Machine-learning estimates, not calculations

| formula | method | remark | work of separation W_sep [J m-2] |
|---|---|---|---|
| MnPt(101) on a GaPO4(0001) substrate | ML-predicted r2SCAN+rVV10 | this method failed a lab check: work of separation | 1.81 |
| PdTe(0001) on a MnPt(101) substrate | ML-predicted r2SCAN+rVV10 | - | 2.18 |
| TaC(100) on an Er(0001) substrate | ML-predicted r2SCAN+rVV10 | - | 2.99 |
| PtTe2(0001) on a MgCu2(110) substrate | ML-predicted r2SCAN+rVV10 | - | 1.52 |
| ZrGe(110) on a Rh(111) substrate | ML-predicted r2SCAN+rVV10 | - | 3.72 |
| PtAs2(100) on a KF(100) substrate | ML-predicted r2SCAN+rVV10 | - | 0.24 |
| Sn(100) on an Al4C3(0001) substrate | ML-predicted r2SCAN+rVV10 | this method failed a lab check: work of separation | 0.7 |
| MoC(11-20) on a SrPd2(100) substrate | ML-predicted r2SCAN+rVV10 | - | 2.66 |
| Os(0001) deposited on Si2N2O(110) (sinoite type) | ML-predicted r2SCAN+rVV10 | this method failed its lab check | 2.19 |
| Ta(110) deposited on O-terminated PtCoO2(01−11) (delafossite type) | ML-predicted r2SCAN+rVV10 | this method has passed no lab check, and failed one on pairs that react | 4.49 |
| P63/mmc V2GaC(0001) on P63/m Si3N4(10-10) | ML-predicted r2SCAN+rVV10 | this method failed a lab check: work of separation | 4.14 |
| NbTe4(111) on a TiB(210) substrate | ML-predicted r2SCAN+rVV10 | - | 2.26 |